| Formula | Space group | System | Functional | Remark | Result |
|---|---|---|---|---|---|
| InLaLiN₄Nb | I4̄, No. 82 | nitrogen vacancy (V_N) | ML-HSE | further charges may be stable | (-/0) level relative to the valence band maximum 2.7 eV |
| β-In₀.₂₅Ga₁.₇₅O₃/β-Al₁.₂₅In₀.₂₅Ga₀.₅O₃ heterostructure, strained to β-Al₀.₂₅Ga₁.₇₅O₃ (010) | - | - | an ML model of a dielectric-dependent hybrid + spin-orbit coupling | this method failed a lab check | Ec(β-Al₁.₂₅In₀.₂₅Ga₀.₅O₃) - Ec(β-In₀.₂₅Ga₁.₇₅O₃) 1.0 eV |
| (111)-oriented HgO₃Ta surface | P4̄c2, No. 116 | - | ML-r²SCAN | - | ionization potential 6.8 eV |
| AlBi₂K₂Li | Ibam, No. 72 | - | ML-r²SCAN+rVV10 | - | conduction-band effective mass 0.5 m0 |
| Ca₃CdO₄ | P4̄3m, No. 215 | - | ML-r²SCAN+rVV10 | - | average lattice thermal conductivity κL at room temperature without isotope scattering (Boltzmann transport equation, r2SCAN) 16 W/(m K) |
| K2Te3O8 | P21/c | - | ML-r²SCAN | - | shear modulus 24 GPa |
| strontium dodecaaluminate | P6₃mc, No. 186 | - | ML-r²SCAN | - | bulk modulus B 206 GPa |
| Sr₂₃.₅Si₁₄.₆Ti₄.₇O₄₇.₅N₉.₇ glass | - | - | an ML model of a learned potential | - | dens. 3.9 g/cc |